Machine-learning estimates, not calculations

| compound | case | theory | remark | E(+4/+3) − E_VBM [eV] |
|---|---|---|---|---|
| monoclinic HfO2 | B on Hf's site next to N on O's site | ML-HSE06 | shallow levels aren't counted | 0.94 |